Estimates, from a fitted model

# ML-estimated volume per atom [Å³ per atom]; ML-estimated coefficient of linear thermal expansion [ppm/°C]; ML-estimated bulk modulus K [GPa]; ML-estimated shear modulus [GPa]
Rh₅Ce₂Si₄ 16.50 10.0 158 80
F₄FeH₅O₂ 9.55 20.6 26.7 17
AlGaMgTe₄ [I-4] 31.2 9.3 31.2 17
PrSi₁₂Ru₄ 14.85 8.6 170 100
La₂Cu₂O₂MoS 16.43 12.2 105 51
SnHf₃ [Pm-3n] 21.5 9.4 118 47
Pd₁₅Si₂Ni₅ [P4₂/n] 13.77 13.6 187 55
Sr₆Si₄Ir₃O₂₀ 12.25 8.8 151 52
KIn3 31.0 28.1 26.1 13
CuPt₄Gd₂KO₁₆ 13.07 8.6 126 46
FCd₂ 17.80 25.5 59 19
B2AlPt2 11.36 9.6 226 78
CaIn2(SeO)2 20.9 11.8 59 26
In0.61Ga1.39O3 11.25 6.5 177 73
B₀.₅Cu₀.₅H₅NCl 10.03 25.1 18.7 9
C16GaH8I8S4Se8 21.2 24.4 10.9 5.7